Rough figures, taken from calculations and perturbed at random.

For boron replacing germanium or silicon at the interface between the Ge layer and the Si0.25Ge0.75(001) substrate (1.59×10¹⁴ per cm²) (remark: the alloy is an ordered stand-in), the segregation energy relative to bulk germanium expected from approximate HSE06 is about -0.01 eV.
The table lists the approximate r2SCAN metastable E(+/0) - E_VBM for a C-on-As substitution neighboring a C-on-As substitution (CAs–CAs) in CuAu-I ordered InGaAs2 (an ordered alloy) (remark: the host may rearrange around C_As–C_As(0)) as about 0.2 eV.
The entry for Ca migration by the interstitial mechanism in GaN (P63mc, wurtzite, charge +2) records the approximate r2SCAN E_m in the (0 0 1) plane as about 1.02 eV.
The value we adopt for the approximate r²SCAN+rVV10 with HSE06 band edges band offset VBM(film) − VBM(substrate) of the tetragonal LaCuOS (102)/tetragonal ZnAl2Te4 (100) interface is about 1.27 eV.
Q: What is the approximate r2SCAN change in the band discontinuities ΔE_v and ΔE_c (Al0.5Ga0.5As minus GaAs) for Sb in place of As at the interface of Al0.5Ga0.5As on GaAs(001) (0.78×10¹⁴ per cm²)? A: about 0.00 eV.
For the binding energy of the complex for neutral defects (positive means attraction) of Ag on Zn's site next to N on O's site in wurtzite ZnO (P63mc), approximate HSE06 yields about 1.5 eV.
